Q: What does ML-DFT-HSE06 give for 75SiO2-17.5Sc2O3-7.5La2O3 glass (mol%) (remark: a learned potential made the glass)?
A: The estimated gap with tail states is 5.7 eV.

Task: estimate the ML-DFT-HSE06 result for amorphous Ge46Sb8Si46 (remark: a learned potential made the glass).
Answer: estimated gap without tail states 1.7 eV

Q: What does ML-DFT-r2SCAN give for amorphous As74Ti26 oxide (remark: a learned potential made the glass)?
A: The estimated gap with tail states is 3.1 eV.

Task: estimate the ML-r²SCAN+D3 result for Sb10Ge5Se85 glass (remark: a learned potential made the glass).
Answer: estimated gap without tail states 1.4 eV

Task: estimate the ML-DFT-r2SCAN result for 58.4SiO2-24.2La2O3-17.4MgO glass (mol%) (remark: a learned potential made the glass).
Answer: estimated gap with tail states 4.5 eV

Q: What does ML-DFT-r2SCAN give for 51.2MgO-32.6SiO2-8.7Ta2O5-7.6Al2O3 glass (mol%) (remark: a learned potential made the glass)?
A: The estimated gap with tail states is 4.1 eV.

Q: What does ML-r²SCAN+D3 give for Sb23Ge2Se56Te19 glass (remark: a learned potential made the glass)?
A: The estimated gap without tail states is 1.0 eV.

Task: estimate the ML-DFT-r2SCAN result for 26.8La2O3-51TiO2-14.8SiO2-7.4Sc2O3 glass (mol%) (remark: a learned potential made the glass).
Answer: estimated gap with tail states 3.5 eV

Task: estimate the ML-DFT-HSE06 result for 81SiO2-16.4SrO-2.6Ta2O5 glass (mol%) (remark: a learned potential made the glass).
Answer: estimated gap with tail states 5.4 eV

Task: estimate the ML-DFT-r2SCAN result for amorphous Si49Al39Mg12 oxide (remark: a learned potential made the glass).
Answer: estimated gap with tail states 4.4 eV

Task: estimate the ML-DFT-HSE06 result for Ge33Ga7Te40Se20 glass (remark: a learned potential made the glass).
Answer: estimated gap without tail states 1.5 eV

Q: What does ML-DFT-HSE06 give for Si26Se74 glass (remark: a learned potential made the glass)?
A: The estimated gap without tail states is 2.8 eV.